La3CBi (space group Pnma); ML-r2SCAN+rVV10; ΔEf: -0.7 eV per atom
NbNiLaRh (space group No. 47); ML-r²SCAN; ΔEf: -0.3 eV per atom
Bi7AlSi8O28 (space group No. 5); ML-r²SCAN; ΔEf: -2.3 eV per atom
NbVSb2Se2 (space group No. 5); ML-r2SCAN+rVV10; ΔEf: -0.5 eV per atom
Mn4Ni15Sn (space group No. 123); ML-r²SCAN; ΔEf: -0.2 eV per atom
Fr2PbTe2 (space group No. 14); ML-r2SCAN+rVV10; ΔEf: -0.9 eV per atom
Fr2LiSbBr6 (space group No. 225); ML-r2SCAN+rVV10; ΔEf: -1.5 eV per atom
K2Pt3Sb3 (space group No. 193); ML-r2SCAN+rVV10; ΔEf: -0.4 eV per atom
BaCr4Sb2O12 (space group No. 87); ML-r2SCAN+U; ΔEf: -2.3 eV per atom
In2GaIrRhAu (space group No. 25); ML-r²SCAN; ΔEf: -0.4 eV per atom
ScPd2In3 (space group No. 26); ML-r²SCAN; ΔEf: -0.6 eV per atom
Ag2GaAlO4 (space group No. 164); ML-HSE06; ΔEf: -1.7 eV per atom
Tb4Y8Sc2Ga3SbTe27 (space group Aea2); ML-r²SCAN; ΔEf: -1.4 eV per atom
Ni3Ag7Mo7As7PtO33 (space group No. 82); ML-r2SCAN+U; ΔEf: -1.3 eV per atom
Cu8LiTe (space group P4/nmm); ML-r²SCAN; ΔEf: -0.1 eV per atom
NaSbO(OH)4 (space group P21); ML-r²SCAN; ΔEf: -1.4 eV per atom